{"compound": "tetragonal SrLa2Se2S2", "space_group": "I-42d", "system": "(001) surface", "method": "an ML model of the study of adsorption in HSE06 (starting from r2SCAN's structures)", "ΔE_ads(OH) at the HSE06 level [eV]": 0.57}
{"compound": "monoclinic H7C8N3O3", "space_group": "C2/m", "method": "ML-r2SCAN+rVV10", "hole effective mass mp* [m₀]": 4.9}
{"compound": "Sr2RuH6", "space_group": "Fm-3m", "method": "ML-r²SCAN", "high-frequency dielectric constant": 4.02}
{"compound": "monoclinic Ba10As5PBr2", "space_group": "C2/m", "method": "ML-HSE", "estimated bandgap [eV]": 1.40}
{"compound": "aluminum-bismuth-boron metallic glass (90 at.% Al, 4 at.% Bi and 6 at.% B)", "method": "ML-r²SCAN", "remark": "a learned potential made the glass", "mass per unit volume [g/cc]": 3.81}
{"compound": "amorphous sodium-indium-tellurium (47 at.% Na, 21 at.% In and 32 at.% Te)", "method": "ML-r2SCAN+rVV10", "remark": "a learned potential made the glass", "formation energy relative to the pure elements [eV atom⁻¹]": -0.61}
{"compound": "CaSnO3/Ca0.5Pb0.5SnO3 heterojunction on a (001) Ba0.5Pb0.5ZrO3 substrate", "method": "an ML model of a dielectric-dependent hybrid + SOC", "remark": "this method failed a lab check", "conduction-band edge of Ca0.5Pb0.5SnO3 above that of CaSnO3 [eV]": 0.06}
{"compound": "rhombohedral Rh2Pd3", "space_group": "R-3m", "system": "(10-11) surface", "method": "ML-RPBE", "H adsorption energy (RPBE) [eV]": -0.39}
{"compound": "β-AlIn0.5Ga0.5O3/β-(Al0.75Ga0.25)2O3 heterojunction on a (010) β-In0.25Ga1.75O3 substrate", "method": "an ML model of a dielectric-dependent hybrid + SOC", "remark": "this method failed a lab check", "conduction-band edge of β-Al1.5Ga0.5O3 above that of β-AlIn0.5Ga0.5O3 [eV]": 1.28}
{"compound": "triclinic RbAl3Cd2Cl14", "space_group": "P-1", "method": "ML-r²SCAN", "average lattice thermal conductivity κL at 300 K without isotope scattering (Boltzmann transport equation, r2SCAN) [W/m·K]": 0.36}
{"compound": "orthorhombic BaCdSi2S6", "space_group": "Pmn2_1", "method": "ML-HSEsol", "static dielectric constant κ": 10.0}
{"compound": "monoclinic PbZrGe2O7", "space_group": "C2", "method": "ML-r²SCAN", "CBM effective mass [m₀]": 1.35}